Zn0.375Cd0.625Se/CdS0.875Te0.125 on InP(001) | ML-HSE06+SOC (remark: this method failed a lab check) | valence band offset of Zn0.375Cd0.625Se with respect to CdS0.875Te0.125 0.12 eV
GaAs–AlxGa1−xP (x = 0.8125) heterointerface on AlAs0.4375P0.5625(001) | ML-HSE06+SOC (remark: this method failed a lab check) | valence band offset of GaAs with respect to Al0.8125Ga0.1875P 1.02 eV